Predictions of a model fitted to DFT for known or invented materials (not first-principles results).

ML-DFT (r2SCAN) run on copper niobium sulfide (space group P-43m, cubic) finished: m_h = 1.03 m₀
ML-r²SCAN+U run on AgAs2FeO7 (space group P21/c, monoclinic) finished: m_h = 16.7 m₀
ML-DFT (r2SCAN) run on RbMgGaF6 (space group P1) finished: m_h = 21.1 m₀
ML-DFT (r2SCAN) run on BaH4Mg (space group Cmcm, orthorhombic) finished: m_h = 0.74 m₀
ML-DFT (r2SCAN) run on HgS4SiSr (space group Pnn2, orthorhombic) finished: m_h = 1.34 m₀
ML-DFT (r2SCAN) run on HeLa8N8 (space group Pmc21, orthorhombic) finished: m_h = 1.57 m₀
ML-DFT (r2SCAN) run on GdNaO7Sb2 (space group C2, monoclinic) finished: m_h = 3.7 m₀
ML-r²SCAN+rVV10 run on Al2I10Li2Zn (space group P21, monoclinic) finished: m_h = 3.5 m₀
ML-r²SCAN+U run on AlMo6Na9O24 (space group R-3, rhombohedral) finished: m_h = 24.7 m₀
ML-DFT (r2SCAN) run on CaLa2Te4 (space group Fd-3m, cubic) finished: m_h = 1.48 m₀
ML-DFT (r2SCAN) run on Fr2GeO13Si4Sr2 (space group P21/c, monoclinic) finished: m_h = 17.6 m₀
ML-DFT (r2SCAN) run on Cd2ScPaS6 (space group R3) finished: m_h = 1.52 m₀